Estimates for ideal, clean interfaces

## Fd-3m Ti2C(100) on Pa-3 RuSe2(100)
surrogate r2SCAN+rVV10 results
remark: this method failed a lab check: work of separation
separation work: 2.5 J/m²

## CuZn (110)/Al2O3 (0001) (corundum type) interface
surrogate r2SCAN+rVV10 results
remark: this method failed a lab check: a work of adhesion's change between two substrates
ideal work of separation (W_sep): 1.2 J/m²

## Fm-3m Co2MnSi(211) on Fm-3m CeO2(111)
surrogate r2SCAN+rVV10 results
remark: this method failed a lab check: work of separation
separation work: 2 J/m²

## Pb (001)/V-terminated cubic perovskite-type SrVO3 (001) interface
surrogate r2SCAN+rVV10 results
remark: this method has passed no lab check, and failed one on pairs that react
ideal work of separation (W_sep): 0.6 J/m²

## F-43m CdTe(110) on P21/m TiS3(10-1)
surrogate r2SCAN+rVV10 results
separation work: 0.3 J/m²

## fcc Pt (110)/TiO2 (112) [I4_1/amd] interface
surrogate r2SCAN+rVV10 results
remark: this method failed a lab check: work of separation
separation work: 1.2 J/m²

## tetragonal TiSb2 (101)/tetragonal Sn (101) interface
surrogate r2SCAN+rVV10 results
separation work: 1.2 J/m²

## hexagonal Ti5Si3 (10-11)/tetragonal Si3Ge (112) [diamond structure (110)] interface
surrogate r2SCAN+rVV10 results
remark: this method failed a lab check: work of separation
separation work: 3.1 J/m²

## Pnma IrGe(101) on Fm-3m GeTe(110)
surrogate r2SCAN+rVV10 results
remark: this method failed a lab check: work of separation
separation work: 1.7 J/m²

## Pnma Pt3Ge2(100) on P21/m Zn3Mo2O9(001)
surrogate r2SCAN+rVV10 results
remark: this method failed a lab check: work of separation
separation work: 1 J/m²

## hexagonal Zn (10-10)/wurtzite CuI (10-10) interface
surrogate r2SCAN+rVV10 results
remark: this method failed a lab check: work of separation
separation work: 0.6 J/m²

## Ce(111) on TiO2-ended BaTiO3(001) (cubic perovskite structure)
surrogate r2SCAN+rVV10 results
remark: this method failed a lab check: a work of adhesion's change between two substrates
ideal work of separation (W_sep): 2.9 J/m²